A fitted model's guesses for known or invented materials:

| formula | symmetry | case | method | remark | result |
|---|---|---|---|---|---|
| orthorhombic K<sub>2</sub>P<sub>3</sub> (111) | No. 69 | - | ML-r2SCAN+rVV10 | - | IP 2.9 eV |
| amorphous Zr–Ti–Y–O (17.8 at.% Zr, 11 at.% Ti, 5.5 at.% Y and 65.8 at.% O) | - | - | ML-r2SCAN+rVV10 | a learned potential made the glass | energy of formation from the elements -3.6 eV per atom |
| P63/mmc Zn(0001) on Fm-3m CsF(100) | - | - | ML-r2SCAN+rVV10 | this method failed a lab check | ideal work of separation 0.3 J/m² |
| Sn6GeO8 | Fm-3m | (110) surface | ML-r2SCAN meta-GGA | - | ΔE<sub>ads</sub>(OOH) at the r²SCAN level 3.6 eV |
| triclinic Mo<sub>4</sub>Ag<sub>3</sub>Sr<sub>4</sub>O<sub>11</sub> | No. 1 | V<sub>Mo</sub><sup>0</sup> defect, Mo-rich | ML-r2SCAN meta-GGA | - | energy of formation 1.1 eV |
| trigonal Ni<sub>19</sub>Be<sub>5</sub>Ti<sub>4</sub>Zr<sub>5</sub> | No. 147 | - | ML-MS2 | - | predicted bandgap 0.0 eV |
| zircon-type CrTmO<sub>4</sub> | - | - | ML-r2SCAN meta-GGA | - | direction-averaged coefficient of linear thermal expansion (CLTE) at 300 K 4 10⁻⁶/K |
| Ca2(CN2)Cl2 | C2/m | - | ML-r2SCAN meta-GGA | - | ΔE<sub>f</sub> -1.8 eV per atom |
| a-Ta<sub>0.6</sub>La<sub>0.4</sub>O<sub>2.1</sub> deposited on 4H-SiC | - | - | ML-r2SCAN with hybrid band edges | a learned potential made the glass; this method failed a lab check | electron barrier height 0.4 eV |
| amorphous Mg55Al29Si16 oxide | - | - | ML-r2SCAN meta-GGA | a learned potential made the glass | form. energy -3.0 eV per atom |
| CuInSiS4 | Pc | - | ML-r2SCAN+rVV10 | - | B<sub>0</sub> 47 GPa |
| trigonal Pt<sub>5</sub>Si (10-10) | No. 162 | - | an ML model of the study of adsorption in HSE06+D4 (starting from r2SCAN's structures) | - | adsorption energy E<sub>ads</sub> of CO calculated using HSE06 with the D4 dispersion correction -2.0 eV |
| orthorhombic WHf<sub>3</sub>N<sub>6</sub> | No. 36 | - | ML-HSE06 with spin-orbit coupling where it matters, over all directions | - | electron effective mass m* 1.1 m0 |
| rhombohedral MgBa<sub>3</sub>O<sub>4</sub> | No. 167 | - | ML-G0W0 with spin-orbit coupling | - | predicted bandgap 4.3 eV |
| Dy3GaTe2 | C2/m | - | ML-r2SCAN meta-GGA | - | ΔE<sub>f</sub> -1.3 eV per atom |
| crystalline Ta<sub>3</sub>AlC<sub>4</sub> on an a-HfSiO<sub>4</sub> substrate, with 4.5 O/nm² at the interface | - | - | ML-r2SCAN meta-GGA | a learned potential made the glass | W<sub>sep</sub> (unrelaxed) 1.7 J/m² |
| amorphous Al–Ge–O (19 at.% Al, 17.5 at.% Ge and 63.5 at.% O) | - | - | ML-r2SCAN+rVV10 | a learned potential made the glass | modulus of elasticity 105 GPa |
| orthorhombic In<sub>9</sub>Ag<sub>2</sub>Ba<sub>3</sub> | No. 71 | - | ML-r2SCAN meta-GGA | - | modulus of rigidity (G) 23 GPa |
| Si<sub>1−x</sub>Ge<sub>x</sub> (x = 0.96875)–Zn<sub>0.375</sub>Cd<sub>0.25</sub>Mg<sub>0.375</sub>S heterointerface, coherently strained to (001)-oriented GaAs | - | - | ML-HSE06 with spin–orbit coupling | this method failed a lab check | band offset VBM(Si<sub>0.03125</sub>Ge<sub>0.96875</sub>) − VBM(Zn<sub>0.375</sub>Cd<sub>0.25</sub>Mg<sub>0.375</sub>S) 2.3 eV |
| Pd8In2As | P4/mmm | - | ML-r2SCAN meta-GGA | - | ΔE<sub>f</sub> -0.5 eV per atom |
| YRhSn5 | P4/mmm | - | ML-r2SCAN meta-GGA | - | plasma frequency ω<sub>p</sub> 4.5 eV |
| Bi | R-3m | dilute Mg solute | ML-r2SCAN+rVV10 | - | enthalpy of dissolution of the solute from its elemental form 0.4 eV |
| monoclinic BiRb<sub>4</sub>AsI<sub>10</sub>O<sub>30</sub> | No. 5 | - | ML-r2SCANh | - | predicted bandgap 4.1 eV |
| hexagonal Ga<sub>4</sub>Ni<sub>3</sub> (0001) | No. 176 | - | ML-RPBE | - | adsorption energy of atomic carbon at the GGA-RPBE level 3.0 eV |
| Ti with Pd in solid solution (550 K) | - | - | ML-r2SCAN meta-GGA | - | free energy change per solute atom on segregation from the bulk to grain boundaries -0.3 eV |
| tetragonal ordered Ti<sub>0.75</sub>Zr<sub>0.25</sub>O<sub>2</sub> | No. 121 | - | ML-r2SCAN meta-GGA | - | average LTC at 300 K excluding isotope scattering, from r2SCAN Boltzmann transport calculations 3.0 W m⁻¹ K⁻¹ |
| tetragonal ZnCl<sub>2</sub> (zinc chloride) | No. 136 | - | ML-r2SCAN meta-GGA | - | ε<sub>elec</sub> from r2SCAN 3.5 |
| amorphous ZrNiSiB (atomic ratio Zr:Ni:Si:B = 79:5:3:13) | - | - | ML-r2SCAN meta-GGA | a learned potential made the glass | mass per unit volume 6.4 g/cm^3 |
| orthorhombic PdBa<sub>4</sub>Si<sub>3</sub> | No. 25 | - | ML-r2SCAN meta-GGA | - | B<sub>0</sub> 31 GPa |
| monoclinic SnAl<sub>4</sub>Se<sub>7</sub> | No. 7 | H<sub>i</sub> defect, in the growth that favours it most | ML-r2SCAN+rVV10 with HSE06 band edges | further charges may be stable | formation energy with the Fermi level at midgap 1.4 eV |
| Pd<sub>3</sub>Pb on top of diamond(111) | - | - | ML-r2SCAN with HSE06 band edges | this method failed a lab check | n-type Schottky barrier 4.0 eV |
| monoclinic PtGe<sub>2</sub>P<sub>2</sub> | No. 14 | - | ML-r2SCAN meta-GGA | - | modulus of rigidity (G) 76 GPa |